formula  symmetry  method  electronic polarizability αe [Å³ per formula unit]
BaPtO3  No. 11  ML-DFT-r2SCAN  10.7
Sr6TeO3S2  C2/m  ML-r2SCAN and r2SCAN+rVV10  35.6
K4CdSi2HgS8  No. 31  ML-DFT-r2SCAN  47.5
Ba10(VO4)6S  No. 147  ML-DFT-r2SCAN  76
Ca2ScAlS5  C2/c  ML-r2SCAN and r2SCAN+rVV10  27.6
Cs3BP2  No. 15  ML-r2SCAN and r2SCAN+rVV10  27.5
LiAlGe4O10  No. 13  ML-DFT-r2SCAN  17.9
Na2InAlSe4  No. 2  ML-r2SCAN and r2SCAN+rVV10  27.9
Cs2VF6  No. 156  ML-r2SCAN+U and HSE06  11.8
AgGa5Te8  No. 111  ML-r2SCAN and r2SCAN+rVV10  80
Sc2Fe2Ni7O13  No. 15  ML-DFT-HSE06  32.9
KTa2O7Sn  No. 2  ML-DFT-HSE06  19.9